Machine-learning estimates, not calculations

Task: estimate the surrogate r2SCAN+rVV10 result for hexagonal Ru(0001) on top of SiO₂(001) (I4̄2d) (remark: this method failed a lab check: work of separation).
Answer: work of separation 1.77 J/m²

Task: estimate the surrogate r2SCAN+rVV10 result for bcc Li(100) on top of B20 PdGa(100).
Answer: work of separation 2.04 J/m²